Machine-learning estimates for real and hypothetical materials (not calculations).

Calculations on Ru in dilute solid solution in carbon (C) [P63/mmc] with ML-r2SCAN+rVV10 yield a heat of solution with respect to the pure elemental solute of 5.3 eV.
With ML-r²SCAN, we obtain for Na2Cr2O7 [P-1] (remark: without LO-TO splitting) an ω_max(Γ) of 1034 cm^-1.
With ML-r²SCAN, we obtain for amorphous Fe60W21Mg19 (remark: a learned potential made the glass) a formation energy E_f of 0.3 eV atom⁻¹.
With ML-r2SCAN+rVV10, we obtain for the (100) surface of (C4H4Se2)(C2Br2) [P-1] an E_surf of 0.1 J/m².
Calculations on Ag2ZnGeS4 [Pc] with ML-r2SCAN+rVV10 (remark: without LO-TO splitting) yield an ω_max(Γ) of 388 cm^-1.
Calculations on the YB2/AlN(0001) contact with ML-r²SCAN yield an interface energy per unit area of 1.8 J/m².
Calculations on a-As49Te43Ge8 with ML-r2SCAN+D3 (remark: a learned potential made the glass) yield an energy of formation of 0.1 eV atom⁻¹.
Calculations on the MgF2(110)/BaAgSb(10-12) interface, coincidence cell 3 with ML-r2SCAN+rVV10 with HSE06 band edges yield a VBO (MgF2 − BaAgSb) of -7.2 eV.